Neural-network predictions for possibly hypothetical materials.

Calculations on Ga (010) in contact with In2O3 (01−12) (corundum type) with ML-r2SCAN+rVV10 with HSE06 band edges yield a Φ_Bn of -0.43 eV. Calculations on Mg (0001) in contact with lithium niobate-type LiTaO3 (10−10) with ML-r2SCAN+rVV10 with HSE06 band edges yield a Φ_Bn of 0.51 eV. With ML-r2SCAN+rVV10 with HSE06 band edges, we obtain for Rh(001) on Li2O(111) (antifluorite structure) a Φ_Bn of 4.39 eV. Calculations on Ba (110) in contact with BaO-terminated cubic perovskite-type BaSnO3 (001) with ML-r2SCAN+rVV10 with HSE06 band edges yield a Φ_Bn of -0.74 eV. Calculations on Ti(0001) on ScPO4(100) (zircon structure) with ML-r2SCAN+rVV10 with HSE06 band edges yield a Φ_Bn of 1.77 eV. With ML-r2SCAN+rVV10 with HSE06 band edges, we obtain for Fe(110) on LaGaO3(100) (orthorhombic perovskite structure) a Φ_Bn of 1.72 eV. Calculations on Au (001) in contact with delafossite-type CuAlO2 (01−12) with ML-r2SCAN+rVV10 with HSE06 band edges yield a Φ_Bn of 1.96 eV. With ML-r2SCAN+rVV10 with HSE06 band edges, we obtain for Ba (110) in contact with fluorite-type ThO2 (111) a Φ_Bn of 1.00 eV. With ML-r2SCAN+rVV10 with HSE06 band edges, we obtain for Mo (110) in contact with wolframite-type MgWO4 (−111) a Φ_Bn of 0.79 eV. Calculations on Co (0001) in contact with rock salt-type CaO (110) with ML-r2SCAN+rVV10 with HSE06 band edges yield a Φ_Bn of 2.04 eV. With ML-r2SCAN+rVV10 with HSE06 band edges, we obtain for Hf (0001) in contact with thortveitite-type Sc2Si2O7 (111) a Φ_Bn of 1.57 eV. Calculations on Re (0001) in contact with rhombohedral perovskite-type LaAlO3 (10−10) with ML-r2SCAN+rVV10 with HSE06 band edges yield a Φ_Bn of 1.87 eV. With ML-r2SCAN+rVV10 with HSE06 band edges, we obtain for TiN(001) on Na2O(111) (antifluorite structure) a Φ_Bn of 1.09 eV. Calculations on Re (0001) in contact with delafossite-type CuAlO2 (01−12) with ML-r2SCAN+rVV10 with HSE06 band edges yield a Φ_Bn of 1.82 eV. With ML-r2SCAN+rVV10 with HSE06 band edges, we obtain for CuPd (110) in contact with olivine-type Mg2SiO4 (100) a Φ_Bn of 3.84 eV. With ML-r2SCAN+rVV10 with HSE06 band edges, we obtain for Ir (001) in contact with scheelite-type PbWO4 (101) a Φ_Bn of 2.37 eV. With ML-r2SCAN+rVV10 with HSE06 band edges, we obtain for Re (0001) in contact with olivine-type BeAl2O4 (101) a Φ_Bn of 4.55 eV. With ML-r2SCAN+rVV10 with HSE06 band edges, we obtain for Au (001) in contact with zircon-type ScPO4 (100) a Φ_Bn of 2.48 eV. Calculations on W(110) on GeO2(100) (rutile structure) with ML-r2SCAN+rVV10 with HSE06 band edges yield a Φ_Bn of 0.27 eV. Calculations on Pd (001) in contact with Al-terminated γ-LiAlO2-type LiAlO2 (101) with ML-r2SCAN+rVV10 with HSE06 band edges yield a Φ_Bn of 3.73 eV. With ML-r2SCAN+rVV10 with HSE06 band edges, we obtain for Na (110) in contact with rock salt-type KBr (110) a Φ_Bn of 0.94 eV. With ML-r2SCAN+rVV10 with HSE06 band edges, we obtain for Mo (110) in contact with SrO-terminated cubic perovskite-type SrTiO3 (001) a Φ_Bn of 0.20 eV. With ML-r2SCAN+rVV10 with HSE06 band edges, we obtain for Pd (111) in contact with B-type pentoxide-type Nb2O5 (111) a Φ_Bn of 0.99 eV. With ML-r2SCAN+rVV10 with HSE06 band edges, we obtain for Hf (0001) in contact with zircon-type HfSiO4 (101) a Φ_Bn of 2.57 eV. Calculations on Cu (001) in contact with orthorhombic perovskite-type LaScO3 (010) with ML-r2SCAN+rVV10 with HSE06 band edges yield a Φ_Bn of 3.08 eV. Calculations on Pb (001) in contact with fluorite-type ThO2 (110) with ML-r2SCAN+rVV10 with HSE06 band edges yield a Φ_Bn of 3.17 eV. Calculations on Ag(001) on TiO2-ended SrTiO3(001) (cubic perovskite structure) with ML-r2SCAN+rVV10 with HSE06 band edges yield a Φ_Bn of 0.20 eV. With ML-r2SCAN+rVV10 with HSE06 band edges, we obtain for Co (0001) in contact with HfO2 (110) (polar orthorhombic hafnia type) a Φ_Bn of 2.76 eV. With ML-r2SCAN+rVV10 with HSE06 band edges, we obtain for Cu(111) on CaZrO3(001) (orthorhombic perovskite structure) a Φ_Bn of 1.91 eV. With ML-r2SCAN+rVV10 with HSE06 band edges, we obtain for Rh (111) in contact with In2O3 (11−20) (corundum type) a Φ_Bn of -0.15 eV. Calculations on Os (0001) in contact with Zr-terminated orthorhombic perovskite-type CaZrO3 (010) with ML-r2SCAN+rVV10 with HSE06 band edges yield a Φ_Bn of 2.52 eV. With ML-r2SCAN+rVV10 with HSE06 band edges, we obtain for Rh (001) in contact with olivine-type BeAl2O4 (100) a Φ_Bn of 5.41 eV.